Estimates for ideal, clean interfaces

ML-estimated r2SCAN+rVV10 run on cubic NbO (100)/cubic LaSe (100) stack finished: interface separation energy = 2.5 J/m^2
ML-estimated r2SCAN+rVV10 run on P21/m TaSe3(001) on R-3 Ba2BiSbO6(10-14) (remark: this method failed a lab check: work of separation) finished: interface separation energy = 0.5 J/m^2
ML-estimated r2SCAN+rVV10 run on Y (0001)/rhombohedral perovskite-structured LaAlO3 (10−10) (remark: this method failed a lab check: a work of adhesion's change between two substrates) finished: work of interfacial separation per unit area = 1.9 J/m^2
ML-estimated r2SCAN+rVV10 run on I4/mmm Ca4P2O(110) on P-3m1 Nd2O2Se(01-11) finished: interface separation energy = 0.8 J/m^2
ML-estimated r2SCAN+rVV10 run on tetragonal Sr2Nb5O9 (001)/orthorhombic LaRh (001) stack finished: interface separation energy = 2 J/m^2
ML-estimated r2SCAN+rVV10 run on hexagonal Hf (0001)/cubic ScAuSn (110) stack (remark: this method failed a lab check: work of separation) finished: interface separation energy = 3.2 J/m^2
ML-estimated r2SCAN+rVV10 run on Fm-3m TbTe(100) on F-43m TmNiSb(100) (remark: this method failed a lab check: work of separation) finished: interface separation energy = 1.7 J/m^2
ML-estimated r2SCAN+rVV10 run on Cmcm HfSi2(010) on P63/mmc Co(10-10) finished: interface separation energy = 5 J/m^2
ML-estimated r2SCAN+rVV10 run on orthorhombic Cu3Sn (100)/orthorhombic BaH2 (100) stack (remark: this method failed a lab check: work of separation) finished: interface separation energy = 1.2 J/m^2
ML-estimated r2SCAN+rVV10 run on rhombohedral RbLuO2 (10-14)/cubic GeTe (111) stack finished: interface separation energy = 0.8 J/m^2
ML-estimated r2SCAN+rVV10 run on cubic Pd16S7 (110)/cubic Mg2Ge (110) stack (remark: this method failed a lab check: work of separation) finished: interface separation energy = 2.6 J/m^2
ML-estimated r2SCAN+rVV10 run on I-4 Ti3Ge(110) on Fm-3m Pb(100) finished: interface separation energy = 1.8 J/m^2
ML-estimated r2SCAN+rVV10 run on tetragonal CuAl2 (101)/tetragonal TiAl3 (101) stack finished: interface separation energy = 2.9 J/m^2
ML-estimated r2SCAN+rVV10 run on cubic ScSb (100)/cubic Ca3PN (100) stack (remark: this method failed a lab check: work of separation) finished: interface separation energy = 1.2 J/m^2
ML-estimated r2SCAN+rVV10 run on P63/mcm Mn5Ge3(10-10) on I41md TaAs(001) finished: interface separation energy = 3.8 J/m^2
ML-estimated r2SCAN+rVV10 run on cubic PrH2 (111)/cubic Ag (100) stack finished: interface separation energy = 1.4 J/m^2
ML-estimated r2SCAN+rVV10 run on P63/mmc Ti2AlC(0001) on P63/mmc LaSeF(0001) (remark: this method failed a lab check: work of separation) finished: interface separation energy = 1.3 J/m^2
ML-estimated r2SCAN+rVV10 run on R-3m Sr3V2O8(0001) on R-3m Sb2Te3(0001) finished: interface separation energy = 0.3 J/m^2
ML-estimated r2SCAN+rVV10 run on Fm-3m K2PdCl6(111) on R-3m CdCl2(0001) finished: interface separation energy = 0.2 J/m^2
ML-estimated r2SCAN+rVV10 run on P63/mmc Sr(10-10) on Fd-3m C(110) (remark: this method failed a lab check: work of separation) finished: interface separation energy = 2.6 J/m^2
ML-estimated r2SCAN+rVV10 run on hexagonal ScB2 (11-20)/monoclinic SrSiO3 (11-1) stack (remark: this method failed a lab check: work of separation) finished: interface separation energy = 1.1 J/m^2
ML-estimated r2SCAN+rVV10 run on cubic Au (100)/tetragonal BaSe3 (101) stack (remark: this method failed a lab check: work of separation) finished: interface separation energy = 1 J/m^2
ML-estimated r2SCAN+rVV10 run on W (100) (Im-3m)/orthorhombic FeAl3Si2 (100) stack finished: interface separation energy = 4.7 J/m^2
ML-estimated r2SCAN+rVV10 run on monoclinic TaAs2 (20-1)/hexagonal Li3N (11-20) stack (remark: this method failed a lab check: work of separation) finished: interface separation energy = 1.7 J/m^2